Estimates, from a fitted model

ML-estimated Debye temperature Θ_D [K]:
W₃In₀.₉₈Al₀.₀₂ = 330
CrAs2 = 430
KBaBr₃ (space group Pm3̄m, No. 221) = 150
Cs₀.₀₆K₂.₉₄As = 190
CdGeK₂Te₄ = 150
CsYS₂ (space group R3̄m, No. 166) = 270
SiFeTiAl = 590
SbAu₃Se₄ = 140
Gd₀.₅Ti₀.₅Be₃ = 590
Sc6Hg2S11 = 280
Ga₃O₂B₂N₃ = 510
Sn₄Pt₂O = 190
NaCo₂As₂ = 250
Nb₃As₂O₂ = 360
Ta2V3.2Si0.8 = 390
PrSi3Ni = 440
GaB₃Pd (space group I4mm, No. 107) = 490
NbPt₀.₀₅Ir₁.₉₅B₂ = 280
Sr₈Ga₁₂.₁₇Si₃₃.₈₃ = 380
Ti₂IrS = 340
Mn₂.₆₃₃₄Cu₀.₀₂₆₆Rh₅B₂ = 350
Na0.24Ca0.76Cu3Ru4O12 = 520
LiAsPdS₄ = 230
Se7Y3 = 250
LaNi₂SbGe = 300
HfNi2Ir (space group Fm-3m) = 330
As₀.₃P₀.₇ = 270
Sr₂Co₂Ni(SeO)₂ = 240
Zn2S6Ag5 = 200
Ta₅AlPb₂ = 230
Tm₂Al₁₅Ru₃ = 440
As3Ti5O = 400